Estimates from a network trained on simulations for possibly hypothetical materials (not simulated directly).

ML-r2SCAN meta-GGA predicts that Al<sub>4</sub>C<sub>3</sub>HoN (Cm) (remark: 4f levels left out) has an estimated energy band gap of 0.82 eV. ML-r2SCAN meta-GGA gives amorphous Sn59Ir41 oxide (remark: a learned potential made the glass) a DC dielectric constant of 14.9. ML-r2SCAN meta-GGA gives LaNi<sub>3</sub>Sn<sub>2</sub> (P6/mmm) an estimated energy band gap of 0.00 eV. ML-r2SCAN meta-GGA predicts that the (11-20) facet of CaSTeZn (R3m) has an E<sub>surf</sub> of 0.40 J/m2. ML-r2SCAN+rVV10 gives CaNd<sub>2</sub>O<sub>5</sub>Pd (P4/mbm) a formation enthalpy of -2.88 eV atom⁻¹. ML-r2SCAN+rVV10 predicts that ordered K<sub>0.25</sub>Rb<sub>0.75</sub>EuPS<sub>4</sub> (P2<sub>1</sub>/m) has an estimated energy band gap of 0.38 eV. ML-r2SCAN meta-GGA predicts that Hf9Zr12InGaSn5 (Pmmm) has a bulk modulus K of 110 GPa. ML-r2SCAN with HSE06's shift predicts that La<sub>0.51</sub>Zr<sub>0.49</sub>O<sub>0.506</sub>N<sub>0.826</sub> glass (remark: a learned potential made the glass; this method failed a lab check) has an estimated optical gap E<sub>opt</sub> from Tauc extrapolation of 2.78 eV. ML-r2SCAN meta-GGA gives Cs2Al3Te6 (R3m) a high-frequency dielectric constant ε<sub>∞</sub> (r2SCAN) of 5.36. ML-r2SCAN meta-GGA predicts that Y6Al3In9Ni26Ir (P4mm) has a bare plasma frequency ω<sub>pl</sub> of 2.65 eV. ML-r2SCAN+D3 predicts that Ge<sub>33</sub>Te<sub>52</sub>Se<sub>15</sub> glass (remark: a learned potential made the glass) has an energy of formation (E<sub>form</sub>) of 0.01 eV atom⁻¹. ML-r2SCAN with HSE06 band edges predicts that Nb<sub>3</sub>Ga<sub>2</sub>/InGaP<sub>2</sub>(110) (remark: this method failed a lab check) has a Schottky barrier to the conduction band of 0.76 eV. ML-r2SCAN meta-GGA gives Ni3In2Ge (P-6m2) an electron-phonon resistivity at 300 K of 8.1 μΩ-cm. ML-r2SCAN meta-GGA gives an AlPb electrode on HfO<sub>2</sub>, interfacial oxygen 2 nm⁻² (remark: a learned potential made the glass; this method failed a lab check) an effective work function of 3.71 eV. ML-r2SCAN meta-GGA gives Au<sub>5</sub>NbPt<sub>2</sub>Ti<sub>2</sub> (Cmmm) an estimated energy band gap of 0.00 eV. ML-HSE06 + SOC predicts that the junction between InGaAs (In fraction 0.75) and AlAsSb (Sb fraction 0.8125) on a (001) In<sub>0.375</sub>Al<sub>0.625</sub>As substrate (remark: this method failed a lab check) has a conduction band lineup (AlAs<sub>0.1875</sub>Sb<sub>0.8125</sub> measured from In<sub>0.75</sub>Ga<sub>0.25</sub>As) of 0.91 eV. ML-GW (G₀W₀@r2SCAN) gives Al<sub>2</sub>As<sub>3</sub>In (Cc) an estimated energy band gap of 2.28 eV. ML-r2SCAN meta-GGA gives As<sub>4</sub>CdLiNaO<sub>12</sub> (P-1) an electronic dielectric constant of 3.08. ML-r2SCAN meta-GGA gives STl (I4/mcm) a high-frequency dielectric constant ε<sub>∞</sub> (r2SCAN) of 8.6. ML-r2SCAN meta-GGA predicts that amorphous Zr59Ni27Y14 (remark: a learned potential made the glass; the modulus is about 15% above a fully relaxed glass's) has an elastic modulus (E) of 63 GPa. an ML model of a dielectric-dependent hybrid + SOC predicts that the junction between PbSn<sub>0.5</sub>Ti<sub>0.5</sub>O<sub>3</sub> and Ca<sub>0.5</sub>Pb<sub>0.5</sub>SnO<sub>3</sub> on a (001) SrZrO<sub>3</sub> substrate (remark: this method failed a lab check) has a valence band lineup (PbSn<sub>0.5</sub>Ti<sub>0.5</sub>O<sub>3</sub> measured from Ca<sub>0.5</sub>Pb<sub>0.5</sub>SnO<sub>3</sub>) of 0.20 eV. ML-r2SCAN+rVV10 predicts that Pca21 HfO2(110) on P-3m1 La2O2S(0001) (remark: this method failed a lab check) has an ideal work of separation (W<sub>sep</sub>) of 1.90 J/m2. ML-r2SCAN meta-GGA gives the Pd(Cd) alloy at 550 K a grain-boundary segregation free energy ΔG<sub>seg</sub> of -0.15 eV. ML-HSE06 hybrid DFT predicts that the (100) facet of Al<sub>2</sub>Ge<sub>2</sub>O<sub>7</sub> (P2<sub>1</sub>/c) (from the bulk band edges) has an IP of 9.93 eV.